Task: estimate the ML-HSE06 result for F on O's site in Na4GeO4 (P-1) (remark: further charges may be stable).
Answer: (0/1-) charge transition level above the VBM 3.75 eV

Task: estimate the ML-DD-RSH-CAM result for O on As's site in BAs (F-43m) (remark: further charges may be stable).
Answer: (0/1-) charge transition level above the VBM 1.38 eV

Q: What does ML-HSE06 give for a N dopant on a Te site (N_Te) in triclinic LiAl₃ZnTe₂S₄ (P1̄, triclinic) (remark: further charges may be stable)?
A: The (0/1-) charge transition level above the VBM is 0.56 eV.

Task: estimate the ML-DD-RSH-CAM result for a Se dopant on a Br site (Se_Br) in hexagonal caesium cadmium bromide (remark: further charges may be stable).
Answer: (0/1-) charge transition level above the VBM 2.77 eV

Q: What does ML-r2SCAN+rVV10 with HSE06 band edges give for the O vacancy (V_O) in tetragonal AlSnAsO₄ (P4₂/m, tetragonal) (remark: further charges may be stable)?
A: The (0/1-) charge transition level above the VBM is 2.45 eV.

Q: What does ML-HSE06 give for a Cl dopant on an O site (Cl_O) in monoclinic palladium selenate (C2/c, monoclinic) (remark: further charges may be stable)?
A: The (0/1-) charge transition level above the VBM is 1.50 eV.

Task: estimate the ML-HSE06 result for a Li dopant on a Zn site (Li_Zn) in orthorhombic Cd₂ZnSe₂S (Cmc2₁, orthorhombic) (remark: further charges may be stable).
Answer: (0/1-) charge transition level above the VBM 0.10 eV

Q: What does ML-DD-RSH-CAM give for an Au dopant on a Zn site (Au_Zn) in monoclinic Mg₂Zn₂Te₃Se (C2, monoclinic) (remark: further charges may be stable)?
A: The (0/1-) charge transition level above the VBM is 1.09 eV.